Estimated by a model fitted to DFT

AlN in P63mc, interstitial Y atoms in the +3 charge state, wurtzite / ML-estimated HSE06 / activation energy for migration: 1.47 eV
3C-SiC, Lu_Si-V_Si pair, q = -2 / ML-estimated r2SCAN / rate-limiting migration barrier: 4.05 eV
InP, diffusing Pt interstitials, q = 0, zinc-blende / estimated HSE06 / rate-limiting migration barrier: 0.73 eV
orthorhombic Si2N2O, vacancy-mediated C_N (V_N partner) with charge +2 / ML-estimated HSE06 / migration barrier: 4.07 eV
WS2 in P63/mmc, Mo_i with charge 0, bulk 2H / surrogate HSE06 / migration energy: 1.37 eV
monoclinic ZrO2, interstitial W atoms carrying total charge 0 / ML-r2SCAN / diffusion barrier: 2.74 eV
Sc2O3 in Ia-3, vacancy-mediated Mo diffusion, bixbyite, on Sc's site, paired with a vacancy of Sc, charge -2 / ML-estimated r2SCAN / migration enthalpy: 3.21 eV
Si3N4, interstitial Y atoms [+3], β-phase / ML-estimated r2SCAN / energy barrier for diffusion (excluding formation): 0.34 eV
fcc Au, Sb substituting Au and migrating via a Au vacancy / estimated r2SCAN / migration barrier: 0.55 eV